Output of a DFT surrogate for materials that may not exist

1L SnSe on a ZrSiSe electrode by ML-r²SCAN+rVV10 with HSE06 band edges (remark: this method failed a lab check) -> electron barrier height 1.40 eV
Cs3NaOs2O8 (cesium sodium osmium oxide) (space group P-3m1) by ML-r2SCAN meta-GGA -> optical dielectric constant calculated with r2SCAN 3.08
TiAl(101) (P4/mmm) on a KO(111) (Cmce) substrate, fit 2 by ML-r²SCAN+rVV10 with HSE06 band edges (remark: this method failed a lab check) -> electron barrier height 3.35 eV
CuNi2As2O8 (100) surface (space group P2_1/c), from the bulk band edges by ML-r²SCAN+U -> VBM depth below vacuum 7.90 eV
Ba4Ag4Ga2Te9 (barium silver gallium telluride) (space group Pbam), single Ag ↔ Te site swap, charge: 0 by ML-r²SCAN+rVV10 -> formation energy of a close antisite pair 2.20 eV
FeBiO3 (iron bismuth oxide) (space group Pnma), (001) surface plane by ML-r²SCAN+U -> VBM depth below vacuum 5.38 eV
Al-Fe-Cu-Ir compound Al10Fe3Cu3Ir2 (space group P3_121) by ML-HSE06 hybrid DFT -> estimated energy gap 0.00 eV
La2ScYS6 (lanthanum scandium yttrium sulfide) (space group P2_1/c), (010) surface plane by ML-r2SCAN meta-GGA -> E_surf 0.74 J/m^2
Au-Ti-Ga compound Au2TiGa (space group Fm-3m), (111) surface plane by ML-r2SCAN meta-GGA -> E_surf 1.03 J/m^2
La4Zr3O12 (lanthanum zirconium oxide) (space group P1), interstitial Zr (Zr_{i}) by ML-HSE06 hybrid DFT (remark: further charges may be stable) -> transition level ε(1+/0) measured from the VBM 4.62 eV
Y4GeTeS2 (space group P2/m) by ML-r2SCAN meta-GGA -> plasma energy 3.67 eV
CrFeSb2Te6Pt8 (space group P-1) by ML-r2SCAN meta-GGA -> formation energy from the elements -0.33 eV/atom